Output of a DFT surrogate for real and hypothetical materials (not calculations):

With ML-DFT (PBEsol), we obtain for MgV5Sb3 (space group P63/mcm, hexagonal) a magnetization M of 0.001 Bohr magnetons per atom.
Calculations on BaY2Se4 (space group P2/m) with ML-hybrid DFT (HSE06) yield an estimated smallest valence-to-conduction band separation at the same k-point of 2.14 eV.
Calculations on Pm-3m trinickel silicide (110) covered by P63/mmc chromium aluminum carbide (10-10) with ML-r2SCAN+rVV10 yield a contact potential across the interface of 0.02 eV.
Calculations on YSb4Te2 (space group R-3m, rhombohedral) with ML-DFT (r2SCAN) yield a cohesion energy of 3.18 eV/atom.